Surrogate-model predictions for possibly hypothetical materials (not simulated directly):

When a LaCu₂/ZnS(110) stack is calculated with ML-r2SCAN meta-GGA, the interface energy is -1.68 J/m².

We ran ML-r2SCAN meta-GGA on ScAs on CdZnTe2(110) and found that its interface energy is 0.50 J/m².

When a NbRh/InAs(110) stack is calculated with ML-r2SCAN meta-GGA, the interface energy is 0.57 J/m².

When Ca5Si3 on CdSe(10-10) is calculated with ML-r2SCAN meta-GGA, the interface energy is -1.78 J/m².

We ran ML-r2SCAN meta-GGA on a WB/GaN(0001) stack and found that its interface energy is 2.10 J/m².

When Ta on GaAs(110) is calculated with ML-r2SCAN meta-GGA, the interface energy is 0.38 J/m².

When a Nb₄N₅/3C-SiC(110) stack is calculated with ML-r2SCAN meta-GGA, the interface energy is 2.24 J/m².

We ran ML-r2SCAN meta-GGA on a CuTe/AlGaN₂(0001) stack and found that its interface energy is 1.46 J/m².

We ran ML-r2SCAN meta-GGA on an Y₂C/Si(111) stack, with interfacial Ga and found that its interface energy is -0.58 J/m².

We ran ML-r2SCAN meta-GGA on a TaIr₃/InGaAs₂(001) stack and found that its interface energy is 1.39 J/m².

We ran ML-r2SCAN meta-GGA on a VIr/AlN(0001̄) stack and found that its interface energy is 2.27 J/m².

We ran ML-r2SCAN meta-GGA on a C₄₉-TiSi₂/AlP(110) stack and found that its interface energy is 1.20 J/m².